Surrogate-model predictions for possibly hypothetical materials (not first-principles results):

Calculations on Hf3Nb2P3 (space group P63/mcm) with ML-DFT (r2SCAN) yield a reflectance at a wavelength of 550 nm of 55.5 %.

With ML-DFT (r2SCAN), we obtain for Mg₄Nb₈Ga₃SnPt₂ (space group R3̄m, No. 166) a reflectance at a wavelength of 550 nm of 56.9 %.

With ML-DFT (r2SCAN), we obtain for Y₉In₂Ga (space group P4/mmm, No. 123) a reflectance at a wavelength of 550 nm of 53.2 %.

With ML-DFT (r2SCAN), we obtain for Ce2ScPtAu2In3 (space group Amm2) a reflectance at a wavelength of 550 nm of 52.6 %.